Estimated by a model fitted to DFT

crystal & functional & remark & work of separation [J m-2] \\
\hline
rhombohedral Sr3P2O8(01-12) with a cubic MgAg(100) overlayer & estimated r2SCAN+rVV10 & this method failed a lab check: work of separation & 0.8 \\
cubic ScNiSb(100) with a cubic LuS(100) overlayer & estimated r2SCAN+rVV10 & this method failed a lab check: work of separation & 1.5 \\
orthorhombic P(010) with a cubic MnSe(100) overlayer & estimated r2SCAN+rVV10 & - & 0.4 \\
P42/mnm MnO2(110) on Fm-3m GeTe(100) & estimated r2SCAN+rVV10 & - & 1.1 \\
cubic ScAl3(110) with a B2 YbIn(100) overlayer & estimated r2SCAN+rVV10 & - & 2.1 \\
hexagonal WN(0001) with a L12 ScRh3(111) overlayer & estimated r2SCAN+rVV10 & - & 6.3 \\
stannite-type Ag2ZnSnS4(001) with a tetragonal Sr2TiO4(001) overlayer & estimated r2SCAN+rVV10 & - & 0.8 \\
orthorhombic Zr3AlN(001) with a face-centered cubic Al(111) overlayer & estimated r2SCAN+rVV10 & - & 2.5 \\
bct In(001) with a tetragonal CrO2(101) overlayer & estimated r2SCAN+rVV10 & - & 1.5 \\
tetragonal Zr5Te4(110) with a tetragonal Ti2N(110) overlayer & estimated r2SCAN+rVV10 & - & 2.1 \\
YAlO3(001)–Ni(001) interface & estimated r2SCAN+rVV10 & this method failed a lab check: a work of adhesion's change between two substrates & 1.8 \\
hexagonal GaS(0001) with an orthorhombic HfGeTe4(010) overlayer & estimated r2SCAN+rVV10 & - & 0.1 \\
cubic Mo3Ga(100) with a B2 YbIn(110) overlayer & estimated r2SCAN+rVV10 & - & 2.8 \\
B1 CdO(100) with a cubic MgAu(111) overlayer & estimated r2SCAN+rVV10 & this method failed a lab check: work of separation & 1.6 \\
P-3m1 BaMg2Sb2(0001) on C2/c Y2SiO5(11-1) & estimated r2SCAN+rVV10 & - & 1.2 \\
corundum-structured Al2O3(11−20)–Bi(0001) interface & estimated r2SCAN+rVV10 & this method failed a lab check: a work of adhesion's change between two substrates & 0.4 \\
tetragonal Fe2B(101) with a cubic PtAl(110) overlayer & estimated r2SCAN+rVV10 & - & 3.7 \\
CsCl-type HoRh(110) with a cubic Fe(110) overlayer & estimated r2SCAN+rVV10 & - & 3.4 \\
sulvanite-type Cu3TaTe4(100) with a cubic SrS(100) overlayer & estimated r2SCAN+rVV10 & - & 0.7 \\
monoclinic BiVO4(11-1) with a H-phase Ti2AlN(0001) overlayer & estimated r2SCAN+rVV10 & this method failed a lab check: work of separation & 3.9 \\
hexagonal TaB2(0001) with a face-centered cubic Th(111) overlayer & estimated r2SCAN+rVV10 & - & 4.1 \\
t-ZrO2(101) with a Td-TaIrTe4(001) overlayer & estimated r2SCAN+rVV10 & this method failed a lab check: work of separation & 0.4 \\
cubic ScPtSb(100) with a cubic RbCl(100) overlayer & estimated r2SCAN+rVV10 & - & 0.5 \\
Pnma TiSi(210) on P212121 ZnO2H2(101) & estimated r2SCAN+rVV10 & this method failed a lab check: work of separation & 1.1 \\